{"compound": "In0.3125Ga0.6875As/AlSb on InP(001)", "method": "ML-HSE06+SOC", "remark": "this method failed a lab check", "conduction-band offset (AlSb minus In₀.₃₁₂₅Ga₀.₆₈₇₅As) [eV]": 0.82}
{"compound": "MoGaAs", "space_group": "Fdd2, No. 43", "system": "(100) slab", "method": "ML-r2SCAN+rVV10", "surface formation energy [J/m^2]": 1.67}
{"compound": "trigonal MgCl₂ (0001) on hexagonal BeO (101̄0)", "method": "ML-r2SCAN+rVV10", "remark": "this method failed a lab check", "work per unit area to separate the interface into two free surfaces [J/m^2]": 0.26}
{"compound": "mullite-type Bi₂Al₄O₉ (100)/cubic HfO₂ (110), fit 3", "method": "ML-r2SCAN+rVV10 with HSE06 band edges", "valence-band offset (Bi₂Al₄O₉ minus HfO₂) [eV]": 0.15}
{"compound": "Nd₂GeH₂CO₄", "space_group": "I4̄m2, No. 119", "method": "ML-HSE06", "remark": "4f levels left out", "estimated energy gap [eV]": 4.20}
{"compound": "Hf(OH)Br", "space_group": "C2/m, No. 12", "method": "ML-r2SCAN+rVV10", "modulus of elasticity in shear [GPa]": 27.0}
{"compound": "Ba₂ZnO₃", "space_group": "C2/c, No. 15", "system": "at T = 300 K", "method": "ML-r2SCAN+U", "lattice thermal conductivity without isotope scattering [W/m·K]": 1.84}
{"compound": "Fe₆YS₈", "space_group": "Fm3̄m, No. 225", "method": "ML-r2SCAN", "estimated energy gap [eV]": 0.00}
{"compound": "LaNaW₂O₈", "space_group": "P1̄, No. 2", "system": "(101̄) slab, from the bulk band edges", "method": "ML-r2SCAN", "ionization energy [eV]": 7.43}
{"compound": "Cd0.8125Mg0.1875Te/MgTe on In0.75Al0.25As(001)", "method": "ML-HSE06+SOC", "remark": "this method failed a lab check", "valence-band offset (Cd₀.₈₁₂₅Mg₀.₁₈₇₅Te minus MgTe) [eV]": 0.65}
{"compound": "SrSiS₃", "space_group": "Pnma, No. 62", "system": "(011) slab", "method": "ML-r2SCAN", "ionization energy [eV]": 5.58}
{"compound": "SrScPd", "space_group": "P4/nmm, No. 129", "method": "ML-r2SCAN, quasi-harmonic to first order", "mean linear thermal expansion coefficient at 300 K from r2SCAN [ppm/°C]": 14.3}
{"compound": "P42/mnm TiO2(110) on I41/amd TiO2(101), fit 3", "method": "ML-r2SCAN+rVV10", "remark": "this method failed a lab check", "work per unit area to separate the interface into two free surfaces [J/m^2]": 0.79}
{"compound": "Ta6H6NaNO4", "space_group": "P21/c", "method": "ML-r2SCAN+rVV10", "modulus of elasticity in shear [GPa]": 85}
{"compound": "Y₂AuGe", "space_group": "P2₁/m, No. 11", "system": "(100) slab", "method": "an ML model of the study of adsorption in HSE06+D4 (starting from r2SCAN's structures)", "E_ads of CO (HSE06+D4) [eV]": -1.55}
{"compound": "(ZnO)₀.₆₀₂(In₂O₃)₀.₂₀₅(SiO₂)₀.₁₄₅(SnO₂)₀.₀₄₈ glass", "method": "ML-r2SCAN", "remark": "a learned potential made the glass", "static dielectric constant": 13.1}
{"compound": "AcB₃O₆", "space_group": "C2/c, No. 15", "system": "(110) slab", "method": "ML-r2SCAN+rVV10", "ionization energy [eV]": 6.80}
{"compound": "orthorhombic SiSe₂ (100)/rhombohedral RbTmO₂ (0001)", "method": "ML-r2SCAN+rVV10 with HSE06 band edges", "remark": "4f levels left out", "valence-band offset (SiSe₂ minus RbTmO₂) [eV]": -1.77}
{"compound": "KRbSc₂H₆O₇", "space_group": "P222, No. 16", "method": "ML-r2SCAN", "hole eff. mass [m₀]": 8.0}
{"compound": "Rb₆BaSb₂O₉", "space_group": "P3₁12, No. 151", "method": "ML-r2SCAN", "hole eff. mass [m₀]": 11.0}
{"compound": "R-3m Ba2NF(10-14) on Fd-3m La2Zr2O7(110)", "method": "ML-r2SCAN+rVV10 with HSE06 band edges", "valence-band offset (Ba₂NF minus La₂Zr₂O₇) [eV]": 2.89}
{"compound": "monolayer MoSe2 on Ag(111)", "method": "ML-r2SCAN+rVV10 with HSE06 band edges", "remark": "this method failed a lab check", "n-SBH [eV]": 0.46}
{"compound": "Ba6Sr4Ti3Pd15", "space_group": "C2/m", "method": "ML-r2SCAN", "estimated energy gap [eV]": 0.00}
{"compound": "K₄Gd₃Y₃PbS₁₂", "space_group": "C2/m, No. 12", "method": "ML-r2SCAN+rVV10", "modulus of elasticity in shear [GPa]": 29.7}